Learned estimates of DFT results for known or invented materials (not first-principles results):

PtNiBa2O6 (space group Pmn21, #31)
functional: ML-r2SCAN+U
shear modulus: 34.1 GPa

a-Hf0.53Sc0.47O1.54N0.15
functional: ML-r2SCAN
remark: a learned potential made the glass
low-frequency dielectric constant: 20.9